Estimates for ideal, clean interfaces

crystal	theory	remark	ideal work of separation [J m-2]
tetragonal V5Si3(100) grown on cubic TlBr(110)	ML-estimated r²SCAN+rVV10	this method failed a lab check: work of separation	1.56
β-W(100) grown on rhombohedral Cs2O(0001)	ML-estimated r²SCAN+rVV10	this method failed a lab check: work of separation	0.61
I41/amd Sn(101) on Fdd2 Y3Ge5(001)	ML-estimated r²SCAN+rVV10	-	1.24
I4/mcm Mo5Si3(100) on I23 Bi12GeO20(100)	ML-estimated r²SCAN+rVV10	this method failed a lab check: work of separation	1.56